ML-r2SCAN+rVV10 with HSE06 band edges predicts that a film of Nb(110) on LiF(001) has a φBn of 5.07 eV. ML-HSE gives C14H10F4O4 (P-1, triclinic) a predicted energy band gap of 4.00 eV. ML-r²SCAN gives Fe1 Si2 Ta8 Zn1 (R3, rhombohedral) a shear modulus G of 101 GPa. ML-r²SCAN predicts that Ge1 Sn1 (P213, cubic) (remark: without LO-TO splitting) has a maximum zone-center phonon frequency (no LO-TO splitting) of 211 1/cm. ML-r²SCAN predicts that C6 Cs2 K1 N6 Rh1 (P21/c, monoclinic) has a K0 of 15.6 GPa. ML-r2SCAN+rVV10 with HSE06 band edges predicts that a film of CoAl(110) on MgF2(110) has a φBn of 2.85 eV. ML-r²SCAN predicts that Ca4 Cu4 Si3 (P-6m2, hexagonal) has a predicted energy band gap of 0.00 eV. an ML model of a dielectric-dependent hybrid+SOC gives BiGaO3/K0.5Ag0.5Ta0.5Nb0.5O3 on SrTiO3(001) (remark: this method failed a lab check) an Ev(BiGaO3) - Ev(K0.5Ag0.5Ta0.5Nb0.5O3) of 0.48 eV. an ML model of a dielectric-dependent hybrid+SOC gives β-Al1.25Ga0.75O3/β-Al1.5In0.25Ga0.25O3 on β-Al1.5In0.25Ga0.25O3(010) (remark: this method failed a lab check) an Ec(β-Al1.5In0.25Ga0.25O3) - Ec(β-Al1.25Ga0.75O3) of -0.39 eV. ML-GGA-PBEsol gives Ag1 P3 Te2 (P-3m1, trigonal) a K0 of 58 GPa. ML-r²SCAN predicts that iridium containing dissolved calcium at 750 kelvin has a free energy of grain boundary segregation of -1.48 eV. ML-r²SCAN gives Mg3MnTe4 (I-43m) a predicted energy band gap of 2.33 eV. an ML model of the study of a defect (r2SCAN, against HSE06's band edges) gives an aluminum interstitial defect in As3 Be2 Sb1 Si2 (P1, triclinic) (remark: further charges may be stable) a defect formation energy at mid-gap under the most favorable growth conditions of 3.78 eV. ML-r²SCAN predicts that BaCa4 (I4/m) has a predicted energy band gap of 0.00 eV. ML-r²SCAN gives Ag1 Ba2 O6 Te1 (Fm-3m, cubic) a predicted energy band gap of 0.00 eV. ML-r²SCAN predicts that Nb2Cu2B (P21/m) has a heat of formation of -0.27 eV/atom. ML-r²SCAN predicts that Cu1 Hf1 Ni1 Si2 (I-4m2, tetragonal) has a K0 of 176 GPa. ML-r²SCAN gives Ir18 Mg3 Mo2 (P2/m, monoclinic) (remark: without LO-TO splitting) a maximum zone-center phonon frequency (no LO-TO splitting) of 270 1/cm. ML-r2SCAN+rVV10 with HSE06 band edges gives the LaAlO3(01-12) (R-3c)/Li3P(0001) (P63/mmc) heterojunction an Ev(LaAlO3) - Ev(Li3P) of -2.38 eV. ML-r2SCAN+U+rVV10 predicts that Cu2Mn3(AsO4)3 (C2/c) has a predicted energy band gap of 0.66 eV. ML-r²SCAN predicts that a neutral O vacancy in LaTa3O9 (Pnma) (O-rich) has a formation energy E_f of 5.87 eV. ML-r²SCAN gives amorphous Fe63Co14Nb16B7 (remark: a learned potential made the glass) a material density of 7.96 g/cm³. ML-r²SCAN predicts that Ir1 Pt1 (Fd-3m, cubic) has an average linear thermal expansion coefficient at room temperature of 7.9 ppm/K. ML-r²SCAN gives Ni3B/BAs(001) an interfacial energy of 1.22 J m-2. an ML model of a dielectric-dependent hybrid+SOC gives the β-AlGa0.5In0.5O3–β-In0.5Al0.5GaO3 heterointerface on a (010) β-In0.25Ga1.75O3 substrate (remark: this method failed a lab check) an Ev(β-AlIn0.5Ga0.5O3) - Ev(β-Al0.5In0.5GaO3) of -0.25 eV. ML-HSE gives a substitutional oxygen impurity at the nitrogen site in N3 Sr2 V1 (C2/c, monoclinic) (remark: further charges may be stable) an ε(0/1+) − Ev of 2.16 eV. ML-GGA-PBEsol gives Al72 Ca1 La23 (P-6m2, hexagonal) a predicted energy band gap of 0.00 eV. ML-r2SCAN+rVV10 with HSE06 band edges gives a film of Mo(110) (Im-3m) on LaAsTe(001) (Pnma) (remark: this method failed a lab check) a φBn of 0.03 eV. ML-r2SCAN+U gives Ba1 Mn2 Nd2 O7 (I4/mmm, tetragonal) (remark: 4f levels left out) a predicted energy band gap of 0.00 eV. ML-HSE gives Cr1 Ge4 Li7 Sr4 (Pbam, orthorhombic) a predicted energy band gap of 0.00 eV. ML-r2SCAN with HSE06's shift gives Si0.61Ba0.34B0.05O0.9N0.49 glass (remark: a learned potential made the glass; this method failed a lab check) a predicted optical gap E_opt from Tauc extrapolation of 4.68 eV. ML-r2SCAN+rVV10 gives Ag1 S2 Y1 (P-421m, tetragonal) an effective mass of a hole (m*h) of 0.71 mₑ.